# Learned estimates of DFT results for known or invented materials (not first-principles results)

formula  method  remark  result
cubic SrS(100) covered by orthorhombic CaPtO₃(110)  ML-r²SCAN+rVV10 with HSE06 band edges  -  valence band offset of CaPtO₃ with respect to SrS 0.1 eV
Pbca HfO2(010) on I4/mmm Ba2ZrS4(001)  ML-r²SCAN+rVV10 with HSE06 band edges  -  valence band offset of HfO₂ with respect to Ba₂ZrS₄ -1.8 eV
orthorhombic FeP₂(010) covered by cubic SnTe(110)  ML-r²SCAN+rVV10 with HSE06 band edges  -  valence band offset of SnTe with respect to FeP₂ 1.3 eV
orthorhombic LaGaO₃(100) covered by cubic MgO(100), lattice match 2  ML-r²SCAN+rVV10 with HSE06 band edges  -  valence band offset of MgO with respect to LaGaO₃ 1.0 eV
trigonal AgScSe₂(101̄0) covered by cubic CaO(100)  ML-r²SCAN+rVV10 with HSE06 band edges  -  valence band offset of CaO with respect to AgScSe₂ -0.4 eV
cubic GaAs(100) covered by orthorhombic BaPdS₂(010)  ML-r²SCAN+rVV10 with HSE06 band edges  -  valence band offset of BaPdS₂ with respect to GaAs -1.1 eV
P63mc GaN(0001)B on F-43m GaAs(110)  ML-r²SCAN+rVV10 with HSE06 band edges  -  valence band offset of GaN with respect to GaAs -1.7 eV
Pa-3 PtP2(110) on P63mc AlN(0001)A  ML-r²SCAN+rVV10 with HSE06 band edges  -  valence band offset of PtP₂ with respect to AlN 2.1 eV
HfO₂(100) [Pca2₁] covered by cubic Sc₄C₃(100)  ML-r²SCAN+rVV10 with HSE06 band edges  -  valence band offset of Sc₄C₃ with respect to HfO₂ 4.7 eV
cubic MgTe₂(100) covered by cubic ZnTe(110)  ML-r²SCAN+rVV10 with HSE06 band edges  -  valence band offset of ZnTe with respect to MgTe₂ 0.2 eV
P21/c HfO2(10-1) on Pnma SnSe(100)  ML-r²SCAN+rVV10 with HSE06 band edges  -  valence band offset of HfO₂ with respect to SnSe -2.9 eV
tetragonal MgSiAs₂(101) covered by orthorhombic Ba₂ZnBi₂(010)  ML-r²SCAN+rVV10 with HSE06 band edges  -  valence band offset of Ba₂ZnBi₂ with respect to MgSiAs₂ 1.1 eV
cubic ZrO₂(111) covered by hexagonal K₃Sb(0001)  ML-r²SCAN+rVV10 with HSE06 band edges  -  valence band offset of K₃Sb with respect to ZrO₂ 4.6 eV
monoclinic As₂Te₃(001) covered by GaSe(0001) [P6̄m2]  ML-r²SCAN+rVV10 with HSE06 band edges  -  valence band offset of GaSe with respect to As₂Te₃ -0.6 eV
orthorhombic GeSe(001) covered by hexagonal CaAgP(101̄0)  ML-r²SCAN+rVV10 with HSE06 band edges  -  valence band offset of CaAgP with respect to GeSe 0.7 eV
rhombohedral NaN₃(011̄2) covered by cubic CsBr(110)  ML-r²SCAN+rVV10 with HSE06 band edges  -  valence band offset of CsBr with respect to NaN₃ -0.3 eV
P42/mnm FeGa3(001) on R-3m Bi2Te2Se(0001)  ML-r²SCAN+rVV10 with HSE06 band edges  -  valence band offset of FeGa₃ with respect to Bi₂Te₂Se 0.5 eV
tetragonal InGaAs₂(100) [zincblende (110)] covered by rhombohedral KTbS₂(0001)  ML-r²SCAN+rVV10 with HSE06 band edges  4f levels left out  valence band offset of KTbS₂ with respect to InGaAs₂ 0.5 eV
cubic CaS(100) covered by monoclinic GaTe(201̄)  ML-r²SCAN+rVV10 with HSE06 band edges  -  valence band offset of GaTe with respect to CaS 0.5 eV
trigonal La₂O₃(011̄1) covered by cubic KF(100)  ML-r²SCAN+rVV10 with HSE06 band edges  -  valence band offset of KF with respect to La₂O₃ -3.1 eV
tetragonal SnO₂(100) covered by orthorhombic ZnSb(100)  ML-r²SCAN+rVV10 with HSE06 band edges  -  valence band offset of ZnSb with respect to SnO₂ 3.4 eV
Fm-3m SrF2(110) on R-3m Ba2PCl(10-14)  ML-r²SCAN+rVV10 with HSE06 band edges  -  valence band offset of SrF₂ with respect to Ba₂PCl -6.0 eV
Fd-3m C(111) on Pm-3m BaSnO3(100)  ML-r²SCAN+rVV10 with HSE06 band edges  -  valence band offset of C with respect to BaSnO₃ 1.2 eV
cubic Na₂Se(111) covered by rhombohedral Bi₂Te₂S(0001)  ML-r²SCAN+rVV10 with HSE06 band edges  -  valence band offset of Bi₂Te₂S with respect to Na₂Se -0.4 eV
orthorhombic BaCu₂Se₂(001) covered by cubic CrN(100)  ML-r²SCAN+rVV10 with HSE06 band edges  -  valence band offset of CrN with respect to BaCu₂Se₂ -0.4 eV
tetragonal Sr₂TiO₄(001) covered by cubic Si(111)  ML-r²SCAN+rVV10 with HSE06 band edges  -  valence band offset of Si with respect to Sr₂TiO₄ 3.0 eV
monoclinic BaBiO₃(010) covered by cubic MgAl₂O₄(110), lattice match 3  ML-r²SCAN+rVV10 with HSE06 band edges  -  valence band offset of MgAl₂O₄ with respect to BaBiO₃ -2.2 eV
cubic ZnS(111)B covered by tetragonal ZrO₂(100), lattice match 3  ML-r²SCAN+rVV10 with HSE06 band edges  -  valence band offset of ZrO₂ with respect to ZnS -1.8 eV
trigonal ZrSe₂(0001) covered by cubic CeO₂(111)  ML-r²SCAN+rVV10 with HSE06 band edges  -  valence band offset of CeO₂ with respect to ZrSe₂ -1.1 eV
monoclinic Cu₂GeSe₃(010) covered by tetragonal CdAs₂(100)  ML-r²SCAN+rVV10 with HSE06 band edges  -  valence band offset of CdAs₂ with respect to Cu₂GeSe₃ -0.2 eV
cubic ZnSe(110) covered by rhombohedral LaAlO₃(112̄0)  ML-r²SCAN+rVV10 with HSE06 band edges  -  valence band offset of LaAlO₃ with respect to ZnSe -2.6 eV
monoclinic Pb₂O₃(101̄) covered by tetragonal InPS₄(100)  ML-r²SCAN+rVV10 with HSE06 band edges  -  valence band offset of InPS₄ with respect to Pb₂O₃ 0.1 eV